According to ML-r2SCAN+rVV10, non-crystalline BN (atomic ratio B:N = 76:24, density 2.911 g/cm³) (remark: a learned potential made the glass) has a Young's modulus (Y) of 523 GPa.